tetragonal platinum(II) sulfide (101) contacted by cubic yttrium dodecaboride (110) / ML-r2SCAN+rVV10 with HSE06 band edges (remark: this method failed a lab check) / Φ_Bn: 0.7 eV
Pm-3m LuMg(100) on P42/nmc ZrO2(100) / ML-r2SCAN+rVV10 with HSE06 band edges (remark: this method failed a lab check) / Φ_Bn: 0.8 eV
cubic barium oxide (100) contacted by cubic titanium carbide (100) / ML-r2SCAN+rVV10 with HSE06 band edges (remark: this method failed a lab check) / Φ_Bn: 0.8 eV
Ca₃GeO₅(110) [P4/ncc] contacted by tetragonal titanium trialuminide (112) / ML-r2SCAN+rVV10 with HSE06 band edges (remark: this method failed a lab check) / Φ_Bn: 1.9 eV
cubic zinc sulfide (110) contacted by cubic calcium(100) / ML-r2SCAN+rVV10 with HSE06 band edges (remark: this method failed a lab check) / Φ_Bn: 1.0 eV
tetragonal BST50(110) [perovskite (100)] contacted by C49 zirconium disilicide (001) / ML-r2SCAN+rVV10 with HSE06 band edges (remark: this method failed a lab check) / Φ_Bn: 0.2 eV
monoclinic Bi₂Se₃O₁₀(110) contacted by tetragonal tantalum arsenide (103), fit 2 / ML-r2SCAN+rVV10 with HSE06 band edges (remark: this method failed a lab check) / Φ_Bn: 1.4 eV
K₂SCl₆(110) [Fm3̄m] contacted by cubic lanthanum hexaboride (111) / ML-r2SCAN+rVV10 with HSE06 band edges (remark: this method failed a lab check) / Φ_Bn: 0.4 eV
Pm-3m ThTe(110) on P3121 Te(10-10) / ML-r2SCAN+rVV10 with HSE06 band edges (remark: this method failed a lab check) / Φ_Bn: 0.3 eV
Pm-3n W(100) on C2/m In2Si2O7(110) / ML-r2SCAN+rVV10 with HSE06 band edges (remark: this method failed a lab check) / Φ_Bn: 0.5 eV
Fm-3m Ag(111) on R-3m RbDyS2(11-20), fit 2 / ML-r2SCAN+rVV10 with HSE06 band edges (remark: this method failed a lab check; 4f levels left out) / Φ_Bn: 0.9 eV
rhombohedral bismuth ferrite (112̄0) contacted by orthorhombic platinum silicide (100) / ML-r2SCAN+rVV10 with HSE06 band edges (remark: this method failed a lab check) / Φ_Bn: 1.1 eV
α-Li₃N(101̄0) contacted by cubic titanium carbide (100) / ML-r2SCAN+rVV10 with HSE06 band edges (remark: this method failed a lab check) / Φ_Bn: 0.5 eV
cubic copper(I) iodide (110) contacted by hexagonal Pt₂B(0001) / ML-r2SCAN+rVV10 with HSE06 band edges (remark: this method failed a lab check) / Φ_Bn: 1.7 eV
grossite calcium dialuminate (100) contacted by cubic tantalum nitride (100) / ML-r2SCAN+rVV10 with HSE06 band edges (remark: this method failed a lab check) / Φ_Bn: 1.0 eV
cubic strontium titanate (110) contacted by hexagonal lanthanum(0001) / ML-r2SCAN+rVV10 with HSE06 band edges (remark: this method failed a lab check) / Φ_Bn: 0.1 eV
rhombohedral magnesium cyanamide (011̄2) contacted by monoclinic niobium ditelluride (201̄) / ML-r2SCAN+rVV10 with HSE06 band edges (remark: this method failed a lab check) / Φ_Bn: 3.9 eV
cubic lanthanum hafnate (110) contacted by MAX-phase Ti₂AlN(0001) / ML-r2SCAN+rVV10 with HSE06 band edges (remark: this method failed a lab check) / Φ_Bn: 1.7 eV
cubic calcium selenide (100) contacted by tetragonal tin(100) / ML-r2SCAN+rVV10 with HSE06 band edges (remark: this method failed a lab check) / Φ_Bn: 1.4 eV
orthorhombic Ca₂Ga₂O₅(010) contacted by cubic HoTl(100) / ML-r2SCAN+rVV10 with HSE06 band edges (remark: this method failed a lab check; 4f levels left out) / Φ_Bn: 0.3 eV
Pnma PtSi(100) on I-42m Zr3SiO8(001), fit 2 / ML-r2SCAN+rVV10 with HSE06 band edges (remark: this method failed a lab check) / Φ_Bn: 1.3 eV
P6222 NbGe2(10-10) on Fm-3m BaS(100) / ML-r2SCAN+rVV10 with HSE06 band edges (remark: this method failed a lab check) / Φ_Bn: 0.6 eV
hexagonal molybdenum disulfide (0001) contacted by hexagonal Yb₃Si₅(101̄0) / ML-r2SCAN+rVV10 with HSE06 band edges (remark: this method failed a lab check) / Φ_Bn: 0.4 eV
cubic strontium oxide (100) contacted by bcc molybdenum(110) / ML-r2SCAN+rVV10 with HSE06 band edges (remark: this method failed a lab check) / Φ_Bn: 1.3 eV
tetragonal lithium cyanamide (101) contacted by tetragonal CoPt(001) / ML-r2SCAN+rVV10 with HSE06 band edges (remark: this method failed a lab check) / Φ_Bn: 2.4 eV
rhombohedral zinc metagermanate (0001) contacted by hexagonal LaCu₂(0001) / ML-r2SCAN+rVV10 with HSE06 band edges (remark: this method failed a lab check) / Φ_Bn: 0.1 eV
rhombohedral zinc hexafluorostannate (011̄2) contacted by 1T-PdTe₂(0001) / ML-r2SCAN+rVV10 with HSE06 band edges (remark: this method failed a lab check) / Φ_Bn: 0.1 eV
hexagonal aluminum nitride (0001)A contacted by tetragonal diiron boride (101), fit 2 / ML-r2SCAN+rVV10 with HSE06 band edges (remark: this method failed a lab check) / Φ_Bn: 2.9 eV
orthorhombic NdRhO₃(100) contacted by cubic ZrIr₃(100) / ML-r2SCAN+rVV10 with HSE06 band edges (remark: this method failed a lab check; 4f levels left out) / Φ_Bn: 0.9 eV
4H silicon carbide (101̄0) contacted by cubic tantalum carbide (100) / ML-r2SCAN+rVV10 with HSE06 band edges (remark: this method failed a lab check) / Φ_Bn: 1.7 eV
Pnma NiSi(001) on F-43m ScPdSb(110) / ML-r2SCAN+rVV10 with HSE06 band edges (remark: this method failed a lab check) / Φ_Bn: 0.4 eV
Fm-3m TiC(100) on I222 Ag2BaSnSe4(010) / ML-r2SCAN+rVV10 with HSE06 band edges (remark: this method failed a lab check) / Φ_Bn: 0.8 eV